Machine-learning estimates for real and hypothetical materials.

ML-r2SCAN+rVV10 run on a-La₀.₇₇Hf₀.₂₃Ox (remark: a learned potential made the glass) finished: formation energy per atom = -3.72 eV per atom